Machine-learning estimates, not calculations

With estimated hybrid DFT (HSE06), we obtain for the Cl-C pair (Cl$_{\mathrm{O}}$–C$_{\mathrm{i}}$) in alpha-aluminum oxide a binding energy (positive if they attract) (Cl_O(+1) + C_i(0) → Cl_O–C_i(+1)) of 0.36 eV.
Calculations on the Na-Ti pair (Na$_{\mathrm{Hf}}$–Ti$_{\mathrm{Hf}}$) in monoclinic hafnia in P2$_1$/c, no. 14 with ML-hybrid DFT (HSE06) yield a binding energy (positive if they attract) (Na_Hf(-3) + Ti_Hf(-1) → Na_Hf–Ti_Hf(-4)) of -0.48 eV.
Calculations on the Sn-Fe pair (Sn$_{\mathrm{C}}$–Fe$_{\mathrm{i}}$) in 4H-silicon carbide with estimated hybrid DFT (HSE06) (remark: shallow levels aren't counted) yield a transition level below conduction band (+1/0) of 0.99 eV.